# Estimates from a network trained on simulations for possibly hypothetical materials

Crystal	Space group	Method	Hole effective mass m_p* [m_0]
Cu2 F6 Ni1 Tl2	C2/m	ML-r2SCAN+U	10